This document contains no calculations or measurements, only machine-learned estimates of what each named method would give. Some random noise has been added.

If you need the relaxed adhesion energy (work per area to split the interface, minimized over which surface keeps the impurity) for Pt(001) on rutile-type IrO2(100) with 8.3 atoms/nm² of Cr between them (remark: this method has passed no lab check, and failed one on pairs that react), ML-estimated r2SCAN+rVV10 gives 3.6 J/m2.
If ML-estimated r2SCAN is used for the interface between In(101) and HfC(001) (rock salt structure) containing 1.0e15 O atoms per square centimetre (remark: not checked against measurements), the resulting relaxed separation work is 1.85 J/m2.
In ML-estimated r2SCAN+rVV10, the interfacial work of separation associated with an interface holding H at a coverage of 0.38 ML between Al(111) and TaB(111) (CrB structure) (remark: this method has passed no lab check, and failed one on pairs that react) is about 2.23 J/m².
Q: What is the ML-estimated r2SCAN relaxed work of separation (impurity left on the energetically preferred surface) for B-type pentoxide-type Nb2O5(111) coated with Ru(0001), with a sheet density of 4.0e14 O atoms per cm² at the boundary (remark: not checked against measurements)? A: about 0.5 J/m².
ML-estimated r2SCAN | CuAl2-type W2B(101) coated with AgMg(110), with 0.31 ML of S at the boundary (remark: not checked against measurements) | work of separation after relaxation | about 1.2 J/m2
Modelling the interface between Rh(001) and SiO2(0001) (quartz structure) containing 9.7 H atoms per square nanometre (remark: not checked against measurements) with ML-estimated r2SCAN, one finds that the interfacial work of separation is 0.2 J/m².
In this work, the relaxed work of adhesion for the Au(001)/TaB(101) (CrB structure) boundary decorated with O at 1.11 monolayer coverage (remark: this method has passed no lab check, and failed one on pairs that react) at the ML-estimated r2SCAN+rVV10 level is 0.2 J/m².
